Surrogate-model predictions

ML-estimated r2SCAN+rVV10 gives Co2MnGa(110) [Fm-3m]/TiB(101) [Pnma] a separation work of 4.28 J/m².
ML-estimated r2SCAN+rVV10 predicts that ThIr5(0001) [P6/mmm]/Pr2O2Se(0001) [P-3m1] (remark: this method failed a lab check: work of separation) has a separation work of 2.05 J/m².
ML-estimated r2SCAN+rVV10 gives HfSiS(001) [P4/nmm]/KI(100) [Fm-3m] (remark: this method failed a lab check: work of separation) a separation work of 0.27 J/m².
ML-estimated r2SCAN+rVV10 predicts that P63/mmc Ti2GaC(0001) on Im-3m K(100) has a separation work of 0.91 J/m².
ML-estimated r2SCAN+rVV10 predicts that NbSb2(001) [C2/m]/ScSb(100) [Fm-3m] has a separation work of 1.54 J/m².
ML-estimated r2SCAN+rVV10 predicts that LuS(100) [Fm-3m]/IrO2(100) [P4_2/mnm] has a separation work of 3.9 J/m².
ML-estimated r2SCAN+rVV10 predicts that NbRh3(111) [Pm-3m]/VIr3(111) [Pm-3m] has a separation work of 6.08 J/m².
ML-estimated r2SCAN+rVV10 gives SrRuO3(010) [Pnma]/W2B(001) [I4/mcm] a separation work of 5.46 J/m².
ML-estimated r2SCAN+rVV10 gives P42/mnm V8N(100) on P4/mmm TaRu(101) a separation work of 5.61 J/m².
ML-estimated r2SCAN+rVV10 predicts that Li(111) [Im-3m]/AlF3(0001) [R-3c] (remark: this method failed a lab check: work of separation) has a separation work of 1.65 J/m².
ML-estimated r2SCAN+rVV10 gives Pmmn RuB2(100) on P63/mcm Zr5Ge3(0001) a separation work of 3.48 J/m².
ML-estimated r2SCAN+rVV10 predicts that Y2C(0001) [R-3m]/MnGa(001) [P4/mmm] has a separation work of 2.68 J/m².
ML-estimated r2SCAN+rVV10 predicts that Ta5N6(0001) [P6_3/mcm]/HfRu(111) [Pm-3m] has a separation work of 3.57 J/m².
ML-estimated r2SCAN+rVV10 gives Pnma IrSi(011) on Fm-3m Al(111) a separation work of 2.49 J/m².
ML-estimated r2SCAN+rVV10 gives NbAs(001) [I4_1md]/MgAg(100) [Pm-3m] a separation work of 2.65 J/m².
ML-estimated r2SCAN+rVV10 gives ZnAl2O4(110) [Fd-3m]/Na2PtO2(001) [Immm] a separation work of 1.49 J/m².
ML-estimated r2SCAN+rVV10 gives LiO(10-10) [P6_3/mmc]/Sb2Se3(100) [Pnma] a separation work of 0.25 J/m².
ML-estimated r2SCAN+rVV10 predicts that TmTl(111) [Pm-3m]/MgO2H2(0001) [P-3m1] (remark: this method failed a lab check: work of separation) has a separation work of 1.02 J/m².
ML-estimated r2SCAN+rVV10 predicts that ThO2(110) [Fm-3m]/FeSe2(101) [Pnnm] has a separation work of 0.58 J/m².
ML-estimated r2SCAN+rVV10 predicts that YP(100) [Fm-3m]/ZrSe3(001) [P2_1/m] (remark: this method failed a lab check: work of separation) has a separation work of 0.55 J/m².
ML-estimated r2SCAN+rVV10 predicts that TiAl(101) on N-ended TaN(0001) (tungsten carbide structure) (remark: this method has passed no lab check, and failed one on pairs that react) has an ideal work of separation (W_sep) of 5.62 J/m².
ML-estimated r2SCAN+rVV10 gives P63mc GaN(11-20) on P63/mmc WS2(0001) a separation work of 0.31 J/m².
ML-estimated r2SCAN+rVV10 predicts that Sb2Te(0001) [P-3m1]/As2S3(010) [P2_1/c] (remark: this method failed a lab check: work of separation) has a separation work of 0.26 J/m².
ML-estimated r2SCAN+rVV10 gives Nb3Pt(110) [Pm-3n]/Cu2SiS3(010) [Cc] (remark: this method failed a lab check: work of separation) a separation work of 2.9 J/m².